Properties predicted by machine learning for real and hypothetical materials (not calculations)

an ML model of a dielectric-dependent hybrid + SOC run on β-AlₓSc₁₋ₓLuO₃ (x = 0.75)–β-AlGaO₃ heterointerface on β-Al₀.₅Ga₁.₅O₃(001) (remark: this method failed a lab check) finished: valence band offset Ev(first layer) − Ev(second layer) = 0.49 eV